crystal & symmetry & theory & result \\
\hline
thallium bismuth sulfide & R$\bar{3}$m & ML-r²SCAN+SOC & r2SCAN gap with the coupling 0.17 eV \\
V$_{2}$Si$_{5}$As$_{6}$Au$_{2}$O$_{29}$ & P$\bar{1}$ & ML-r²SCAN shifted to the HSE06 gap+SOC & estimated onset above band gap 0.290 eV \\